Neural-network predictions for possibly hypothetical materials (not first-principles results):

ML-r²SCAN with HSE06's shift run on amorphous Te0.46Se0.28As0.14Mg0.12 (remark: a learned potential made the glass; this method failed a lab check) finished: predicted Tauc band gap = 0.9 eV